Formula, Space group, Functional, Predicted absorption edge offset above E_g [eV]
Ni2P2O7, P-1, ML-r2SCAN+U shifted to the HSE06 gap, 0.08
triclinic Li4 Mn5 O10, No. 2, ML-r2SCAN+U shifted to the HSE06 gap, 0.19